{"compound": "FeCe2S5", "space_group": "C2/c", "system": "for T = 300 K", "method": "ML-r²SCAN", "phonon thermal conductivity of the isotopically pure crystal [W/(m·K)]": 1.7}
{"compound": "CoGa7Al24N32", "space_group": "Cm", "system": "at 300 K", "method": "ML-r²SCAN", "phonon thermal conductivity of the isotopically pure crystal [W/(m·K)]": 81}
{"compound": "Ba2Tb2Mn4O11", "space_group": "Ibam", "system": "for T = 300 K", "method": "ML-r2SCAN+U", "phonon thermal conductivity of the isotopically pure crystal [W/(m·K)]": 3}
{"compound": "CsY(SeS3)2", "space_group": "Pa-3", "system": "for T = 300 K", "method": "ML-r²SCAN", "phonon thermal conductivity of the isotopically pure crystal [W/(m·K)]": 0.5}
{"compound": "Re3SiTc3GeAs12", "space_group": "P3_221", "system": "temperature: 300", "method": "ML-r²SCAN", "directionally averaged lattice thermal conductivity κ_l at 300 K for a monoisotopic composition (Peierls–Boltzmann equation, r2SCAN) [W/(m·K)]": 9}
{"compound": "SrB2O4", "space_group": "Cccm", "system": "for T = 300 K", "method": "ML-r²SCAN", "phonon thermal conductivity of the isotopically pure crystal [W/(m·K)]": 13}
{"compound": "Sr2Mn4SbMo3O18", "space_group": "P2_1/c", "system": "for T = 300 K", "method": "ML-r2SCAN+U", "phonon thermal conductivity of the isotopically pure crystal [W/(m·K)]": 1.4}
{"compound": "CuBaO2", "space_group": "I4_1/amd", "system": "for T = 300 K", "method": "ML-r²SCAN", "phonon thermal conductivity of the isotopically pure crystal [W/(m·K)]": 5}